Formula & Symmetry & Case & Functional & Remark & Result \\
\hline
PdAu2Te6 & P-31m & - & ML-DFT-PBEsol & - & electron-phonon resistivity at 300 K 21.9 μΩ cm \\
BaZnO₂ & P3m1 & - & ML-B3LYP & without LO-TO splitting & highest optical phonon frequency at Γ 576 cm-1 \\
V₃Hf/amorphous silica interface & - & - & ML-DFT-r2SCAN & a learned potential made the glass; this method failed a lab check & eWF 3.73 eV \\
AgGaV2O7 & P2/c & (11-2) surface, from the bulk band edges & ML-r²SCAN+U & - & ionization potential (IP) 7.17 eV \\
MnNi₂PtAl & P4/mmm & - & ML-DFT-r2SCAN & - & K_0 179 GPa \\
B₀.₆₄Zn₀.₂₅P₀.₁₁Ox glass & - & - & ML-DFT-r2SCAN & a learned potential made the glass & static dielectric constant 5.57 \\
amorphous Sr₀.₇Al₀.₃O₀.₈₄N₀.₂₁/3C-SiC gate stack & - & - & ML-r²SCAN with hybrid band edges & a learned potential made the glass; this method failed a lab check & conduction band offset (insulator relative to the semiconductor) 1.46 eV \\
Ge₀.₇₈₁₂₅Si₀.₂₁₈₇₅/Zn₀.₁₂₅Cd₀.₅Mg₀.₃₇₅S, (001) orientation, at the in-plane lattice constant of Si₀.₃₇₅Ge₀.₆₂₅ & - & - & ML-HSE06 + spin-orbit coupling & this method failed a lab check & valence band discontinuity ΔE_v (positive if higher in the first layer) 2.14 eV \\
Li₄NbCr₃Si₃Ir₃N₁₄ & C2/c & - & ML-DFT-r2SCAN & - & formation enthalpy -0.77 eV/atom \\
Ba₆AlAg₅ & Cmcm & Ag and Al on each other's sites, charge: 0 & ML-DFT-r2SCAN & - & ΔE for site exchange of a nearby atom pair -0.06 eV \\
Sr₂CaIrO₆ & Fm-3m & - & ML-DFT-r2SCAN & - & m_h* 2.05 m_e \\
Sr₀.₅Pb₀.₅Zr₀.₂₅Ti₀.₇₅O₃/potassium tantalate, (001) orientation, at the in-plane lattice constant of Ba₀.₅Pb₀.₅TiO₃ & - & - & an ML model of a dielectric-dependent hybrid + spin-orbit coupling & this method failed a lab check & conduction band discontinuity ΔE_c (positive if higher in the second layer) 0.04 eV \\